Surrogate-model predictions (not calculations).

When a SrSnO3/YScxIn1−xO3 (x = 0.25) heterostructure, strained to KTaO3 (001) is calculated with an ML model of a dielectric-dependent hybrid with spin–orbit coupling (remark: this method failed a lab check), the conduction-band offset (YSc0.25In0.75O3 minus SrSnO3) is 1.7 eV.